Machine-learning estimates, not calculations

Task: estimate the ML-estimated r²SCAN+rVV10 result for the Sr (001)/lithiophosphate-structured Li3PO4 (010) interface (remark: this method failed a lab check: a work of adhesion's change between two substrates).
Answer: ideal work of separation (W_sep) 0.4 J/m^2

Task: estimate the ML-estimated r²SCAN+rVV10 result for P42/mnm CoGa3(001) on P21/c NdSe2(100) (remark: this method failed a lab check: work of separation).
Answer: separation work 1.3 J/m^2

Task: estimate the ML-estimated r²SCAN+rVV10 result for Fm-3m Cu(110) on Pnma PtSi(100).
Answer: separation work 3.3 J/m^2

Q: What does ML-estimated r²SCAN+rVV10 give for a film of monoclinic MoO2 (010) on cubic YPt3 (111)?
A: The separation work is 2.1 J/m^2.

Task: estimate the ML-estimated r²SCAN+rVV10 result for a film of δ-NbN (100) on tetragonal Hf3Ge (100).
Answer: separation work 3 J/m^2

Q: What does ML-estimated r²SCAN+rVV10 give for a film of kagome CoSn (0001) on hexagonal BaAgP (11-20) (remark: this method failed a lab check: work of separation)?
A: The separation work is 2.2 J/m^2.

Task: estimate the ML-estimated r²SCAN+rVV10 result for the CoAl (110)/fluorite-structured ThO2 (110) interface (remark: this method failed a lab check: a work of adhesion's change between two substrates).
Answer: ideal work of separation (W_sep) 1 J/m^2

Q: What does ML-estimated r²SCAN+rVV10 give for a film of bcc Ta (100) on hexagonal TaSi2 (0001)?
A: The separation work is 4.6 J/m^2.

Task: estimate the ML-estimated r²SCAN+rVV10 result for a film of fcc Pt (100) on rutile CoF2 (101) (remark: this method failed a lab check: work of separation).
Answer: separation work 0.9 J/m^2

Task: estimate the ML-estimated r²SCAN+rVV10 result for I4/mmm TaNi2(110) on P63/mmc Ti2InN(0001).
Answer: separation work 4.9 J/m^2

Task: estimate the ML-estimated r²SCAN+rVV10 result for a film of L12 ScRh3 (111) on monoclinic MoO2 (10-1).
Answer: separation work 2.9 J/m^2

Q: What does ML-estimated r²SCAN+rVV10 give for Pm-3m ScPt3(111) on P-3m1 Sc2C(10-10)?
A: The separation work is 2.7 J/m^2.

Task: estimate the ML-estimated r²SCAN+rVV10 result for a film of fcc Pd (100) on tetragonal WB (001).
Answer: separation work 4.3 J/m^2

Q: What does ML-estimated r²SCAN+rVV10 give for P4/nmm ZrSiS(001) on R-3c Fe2O3(0001) (remark: this method failed a lab check: work of separation)?
A: The separation work is 0.6 J/m^2.

Q: What does ML-estimated r²SCAN+rVV10 give for a film of chalcopyrite ZnSnSb2 (101) on orthorhombic PtO2 (100)?
A: The separation work is 2.3 J/m^2.

Q: What does ML-estimated r²SCAN+rVV10 give for a film of orthorhombic SiS2 (010) on orthorhombic CuSbS2 (001)?
A: The separation work is 0.3 J/m^2.

Task: estimate the ML-estimated r²SCAN+rVV10 result for a film of cubic HfO2 (110) on SiO2 (100) (P41212).
Answer: separation work 3 J/m^2

Task: estimate the ML-estimated r²SCAN+rVV10 result for a film of hexagonal LaCu2 (0001) on cubic FeRh (100).
Answer: separation work 3.6 J/m^2

Q: What does ML-estimated r²SCAN+rVV10 give for a film of orthorhombic BaAg2 (112) on hexagonal LaGa2 (10-12)?
A: The separation work is 1.5 J/m^2.

Task: estimate the ML-estimated r²SCAN+rVV10 result for the Cu (001)/α-MoB-structured WB (112) interface (remark: this method has passed no lab check, and failed one on pairs that react).
Answer: ideal work of separation (W_sep) 3.6 J/m^2

Task: estimate the ML-estimated r²SCAN+rVV10 result for a film of cubic Na2Se (111) on rhombohedral TlBiS2 (0001).
Answer: separation work 0.3 J/m^2

Task: estimate the ML-estimated r²SCAN+rVV10 result for a film of cubic CoSi (100) on cubic ZrN (100).
Answer: separation work 2.9 J/m^2

Task: estimate the ML-estimated r²SCAN+rVV10 result for a film of rhombohedral MoS2 (0001) on α-BiNbO4 (010).
Answer: separation work 0.3 J/m^2

Task: estimate the ML-estimated r²SCAN+rVV10 result for the TiAl (101)/rock salt-structured CaO (110) interface (remark: this method failed a lab check: a work of adhesion's change between two substrates).
Answer: ideal work of separation (W_sep) 2.3 J/m^2

Task: estimate the ML-estimated r²SCAN+rVV10 result for a film of cubic SrHg (110) on trigonal CaMg2As2 (0001) (remark: this method failed a lab check: work of separation).
Answer: separation work 0.9 J/m^2

Task: estimate the ML-estimated r²SCAN+rVV10 result for a film of α-GaGeTe (0001) on rhombohedral Cs2O (0001).
Answer: separation work 0.3 J/m^2

Q: What does ML-estimated r²SCAN+rVV10 give for a film of fcc Co (111) on cubic AlP (110) (remark: this method failed a lab check: work of separation)?
A: The separation work is 2.3 J/m^2.

Task: estimate the ML-estimated r²SCAN+rVV10 result for a film of cubic YSe (100) on tetragonal TiH2 (101).
Answer: separation work 1 J/m^2

Q: What does ML-estimated r²SCAN+rVV10 give for a film of SiC (110) (F-43m) on cubic Mg2Ge (110)?
A: The separation work is 2.3 J/m^2.

Q: What does ML-estimated r²SCAN+rVV10 give for the Nb (110)/zircon-structured ZrSiO4 (101) interface (remark: this method failed a lab check: a work of adhesion's change between two substrates)?
A: The ideal work of separation (W_sep) is 1.8 J/m^2.

Task: estimate the ML-estimated r²SCAN+rVV10 result for a film of fcc Ag (100) on tetragonal Zr3Te (100).
Answer: separation work 2 J/m^2

Q: What does ML-estimated r²SCAN+rVV10 give for a film of B2 YAg (111) on orthorhombic PtSi (011)?
A: The separation work is 3 J/m^2.